Estimates for ideal, clean interfaces

tetragonal YSi₂(101)/orthorhombic BaPd(111) interface
functional: estimated r²SCAN+rVV10
interfacial work of separation: 1.91 J m⁻²